# Properties predicted by machine learning for possibly hypothetical materials

Mg5In (Cm) | ML-r²SCAN | reflectance (650 nm) 90 %
Au1 Ni1 Rh8 Ti2 (Pmmm) | ML-r²SCAN | reflectance (650 nm) 69 %
Al4 Ca1 Cu9 (I4/mcm) | ML-r²SCAN | reflectance (650 nm) 73 %
La2 Pt3 (Cmce) | ML-r²SCAN | reflectance (650 nm) 47 %
Ca1 Mg1 Ni4 (F-43m) | ML-r²SCAN | reflectance (650 nm) 66 %
Mo1 Sn1 Zr1 (Pnma) | ML-r²SCAN | reflectance (650 nm) 52 %
Cd1 Cu4 Zr1 (F-43m) | ML-r²SCAN | reflectance (650 nm) 70 %
As1 Au3 Ba8 Ca2 Pt2 (Pc) | ML-r2SCAN+rVV10 | reflectance (650 nm) 46 %
Ag2 In1 Nb1 (I4/mmm) | ML-r²SCAN | reflectance (650 nm) 49 %
Co1 Mg1 Zn2 (Pmmn) | ML-r²SCAN | reflectance (650 nm) 60 %
Ca5La4 (C2/m) | ML-r²SCAN | reflectance (650 nm) 66 %
Mo1 Ti2 V1 (P4/mmm) | ML-r²SCAN | reflectance (650 nm) 54 %
Cu6 S2 Te1 Ti12 (P2_1/m) | ML-r²SCAN | reflectance (650 nm) 54 %
As3 Bi6 P2 Se1 (C2/m) | ML-r²SCAN | reflectance (650 nm) 77 %
GeBi6As (Pm-3m) | ML-r2SCAN+rVV10 | reflectance (650 nm) 88 %
B4 V2 Zr1 (Immm) | ML-r²SCAN | reflectance (650 nm) 54 %
Ag6 La5 Ru15 Si9 Y1 (P4/mmm) | ML-r²SCAN | reflectance (650 nm) 49 %
Ga1 P1 V2 (Pmmn) | ML-r²SCAN | reflectance (650 nm) 51 %
Zr4SnGeO2 (P-6m2) | ML-r²SCAN | reflectance (650 nm) 55 %
Nb1 Ta4 W4 (I4/mmm) | ML-r²SCAN | reflectance (650 nm) 56 %
SnSb3 (P4/mmm) | ML-r2SCAN+rVV10 | reflectance (650 nm) 86 %
Al4 Ba1 La1 Rh2 (Amm2) | ML-r²SCAN | reflectance (650 nm) 53 %
Ba2 Pt1 Rh3 Si4 (P-4m2) | ML-r²SCAN | reflectance (650 nm) 55 %
ScMn3Si2 (P6/mmm) | ML-r²SCAN | reflectance (650 nm) 53 %